# Output of a DFT surrogate for known or invented materials (not simulated directly)

ML-r2SCAN predicts that AgAlCr4Te8 (space group F-43m) (at 300 K) has a lattice thermal diffusivity (D_lat) of 3.6 mm²/s.